| Compound | Space group | Case | Functional | Remark | Result |
|---|---|---|---|---|---|
| SrIrAs | P213 | point defect v_Sr⁰, Sr-rich growth conditions | ML-r2SCAN | - | formation energy 3.5 eV |
| Rb3Ce(BO3)2 | P-3m1 | - | ML-r2SCAN+U | - | formation energy from the elements -2.7 eV/atom |
| Y6Ag5Te | Cmmm | (010) surface | ML-r2SCAN | - | surface energy per unit area 0.9 J/m² |
| Pd(111) on top of AlN(10-10) | - | - | ML-r2SCAN+rVV10 with HSE06 band edges | this method failed a lab check | barrier height Φ_Bn 3.5 eV |